Estimates, from a fitted model

Columns: ML-estimated characteristic Debye temperature [K]; ML-estimated enthalpy of formation [eV per atom]; ML-estimated melting point [K]; ML-estimated average atomic volume [Å³]
AsGa2Rh | 298, -0.50, 1200, 16.59
Cs2P2Ir | 151, -0.63, 1200, 31.0
Au0.8Rh0.2 | 184, 0.06, 1300, 16.22
monoclinic CdC2N2O2 (C2/m) | 269, -0.55, 730, 13.09
Bi5CaPr3 | 170, -0.99, 1500, 30.6
InRhLa | 209, -0.73, 1500, 23.1
Ru4Cu3SrO12 | 495, -1.29, 1500, 10.39
SrZnAsF | 323, -2.05, 1500, 19.33